ML estimates for materials that may not exist (not calculations).

amorphous Ho0.9Hf0.1O1.55 on GaN by ML-r²SCAN with hybrid band edges (remark: a learned potential made the glass; this method failed a lab check; 4f levels left out) => electron barrier 1.4 eV